Sr-Sc-Lu-O glass (cation ratio Sr:Sc:Lu = 59:27:14); ML-r²SCAN (remark: a learned potential made the glass); total dielectric constant (electronic + ionic) 14.7
Zn-Hf-O glass (cation ratio Zn:Hf = 54:46); ML-r²SCAN (remark: a learned potential made the glass); total dielectric constant (electronic + ionic) 16.8
hafnium-indium-tellurium glass (37 at.% Hf, 10 at.% In and 53 at.% Te); ML-r²SCAN (remark: a learned potential made the glass); total dielectric constant (electronic + ionic) 21.1
amorphous Ti43B30Si16Al11 oxide; ML-r²SCAN (remark: a learned potential made the glass); total dielectric constant (electronic + ionic) 10.2